# Output of a DFT surrogate for materials that may not exist (not first-principles results)

TaS$_2$(0001) (P6$_3$/mmc) on a SrSn$_2$As$_2$(0001) (R$\bar{3}$m) substrate | ML-r²SCAN+rVV10 | contact potential difference V$_{CPD}$ 2.3 eV
Ti$_2$InN(0001) (P6$_3$/mmc) on a Cu$_6$Sn$_5$(110) (C2/c) substrate | ML-r²SCAN+rVV10 | contact potential difference V$_{CPD}$ 0.4 eV
P63/mmc TaS2(0001) on Pm-3m RuAl(100) | ML-r²SCAN+rVV10 | contact potential difference V$_{CPD}$ 1.7 eV
I4/m Zr5Te4(110) on I4/mcm CuAl2(101) | ML-r²SCAN+rVV10 | contact potential difference V$_{CPD}$ -1.1 eV
HfW$_2$(111) (Fd$\bar{3}$m) on an Au(111) (Fm$\bar{3}$m) substrate, coincidence cell 2 | ML-r²SCAN+rVV10 | contact potential difference V$_{CPD}$ -0.4 eV
TaIr$_3$(111) (Pm$\bar{3}$m) on a Cu(100) (Fm$\bar{3}$m) substrate | ML-r²SCAN+rVV10 | contact potential difference V$_{CPD}$ 0.8 eV
C2/m CoGe(100) on Fd-3m MgCu2(111), fit 3 | ML-r²SCAN+rVV10 | contact potential difference V$_{CPD}$ 0.3 eV
V$_6$Si$_5$(110) (Ibam) on a Sb(01$\bar{1}$5) (R$\bar{3}$m) substrate, coincidence cell 3 | ML-r²SCAN+rVV10 | contact potential difference V$_{CPD}$ 0.6 eV
LuRh$_2$(111) (Fd$\bar{3}$m) on a HgIn(01$\bar{1}$2) (R$\bar{3}$m) substrate | ML-r²SCAN+rVV10 | contact potential difference V$_{CPD}$ 0.1 eV
TaC(100) (Fm$\bar{3}$m) on a NiGe(101) (Pnma) substrate | ML-r²SCAN+rVV10 | contact potential difference V$_{CPD}$ -1.2 eV
Cr$_2$AlC(0001) (P6$_3$/mmc) on a NiAl(110) (Pm$\bar{3}$m) substrate, coincidence cell 2 | ML-r²SCAN+rVV10 | contact potential difference V$_{CPD}$ -0.2 eV
SrNbO$_3$(010) (Pnma) on a TbHg(100) (Pm$\bar{3}$m) substrate | ML-r²SCAN+rVV10 | contact potential difference V$_{CPD}$ -1.1 eV
Ca(111) (Fm$\bar{3}$m) on a CuAl$_2$(211) (I4/mcm) substrate | ML-r²SCAN+rVV10 | contact potential difference V$_{CPD}$ -1.3 eV
W(100) (Im$\bar{3}$m) on a Ba$_2$Nb$_5$O$_9$(001) (P4/mmm) substrate | ML-r²SCAN+rVV10 | contact potential difference V$_{CPD}$ 1.3 eV
CuMnAs(001) (P4/nmm) on a NbN(100) (Fm$\bar{3}$m) substrate | ML-r²SCAN+rVV10 | contact potential difference V$_{CPD}$ 1.6 eV
Cr(111) (Im$\bar{3}$m) on a V$_3$B$_4$(001) (Immm) substrate | ML-r²SCAN+rVV10 | contact potential difference V$_{CPD}$ -0.4 eV